ML estimates:

When PtAl<sub>2</sub> on AlGaN<sub>2</sub> (10-10) is calculated with ML-r2SCAN meta-GGA, the γ<sub>int</sub> is 1.17 J/m^2.

We ran ML-r²SCAN+rVV10 with HSE06 band edges on Pnma Cd2GeAs4(001) on I41/amd TiO2(112) and found that its VBM of Cd<sub>2</sub>GeAs<sub>4</sub> relative to TiO<sub>2</sub> is 3.07 eV.